Rough figures, taken from calculations and perturbed at random

Compound  Symmetry  Case  Method  Binding energy (positive if they attract) (Si_Hf(0) + Y_Hf(-1) → Si_Hf–Y_Hf(-1)) [eV]
HfO2  Pca21  Si on Hf's site next to Y on Hf's site  approximate HSE06  0.18